Estimates, from a fitted model

# ML-estimated bulk modulus [GPa]; ML-estimated thermal conductivity k [W/(cm K)]; ML-estimated highest zone-centre phonon frequency [cm⁻¹]; ML-estimated Debye temperature [kelvins]
NbRh2 = 260 0.21 265 393
Mo0.6Mn0.4P = 169 0.18 444 538
CsZn5SnAs5 = 45.6 0.011 245 247
NaNiP = 58 0.14 386 346
Ge3B4Pd4.5Pt4.5 (P-62c) = 196 0.09 598 242
C3O5 (P21/c) = 10.8 0.046 2224 258
Mo3Sb2.94Te4.06 = 68 0.034 282 237
CuZn3SbO6 = 147 0.035 720 409
K2FeRu4O8 = 115 0.038 695 353
Ga2Ni = 117 0.73 225 341
NaTeO3 = 65 0.020 747 366
Au3Zn2Si = 123 0.31 255 190
GeAu4C4 = 84 0.11 1227 202
Ba2SrMoS6 = 43.2 0.0077 467 225
Ba2CaTl2(MgO4)2 = 103 0.017 605 337
Na24C136 = 105 0.9 1570 586
Ni13Ge4 = 194 0.066 292 448
Hf2Ce2As3 = 98 0.019 235 250
Mo0.9V0.1Si2 = 208 0.19 450 741
SbSe = 39.8 0.010 199 191
La0.9Bi0.1Ni1.91As2 = 94 0.12 240 299
Al0.8633Ag0.0267B2 = 171 1.5 992 848
Ni0.51Cu0.49Fe2O4 = 172 0.056 684 499
KMo2As2 = 44.3 0.09 322 222
Pb2CaMnOs2O9 = 105 0.017 740 311
LaZrO3F = 129 0.028 702 431
Co2P4Pd4SO19 = 57 0.038 1265 348
YCuO3 = 137 0.057 678 479
Fe(ONa)2 = 56 0.033 591 400
RbSrCl3 = 21.9 0.013 225 197
Na1.24Ag2.76H8N4 = 22.9 0.016 2901 258
K1.4Na0.6MgC2O6 = 56 0.021 1434 462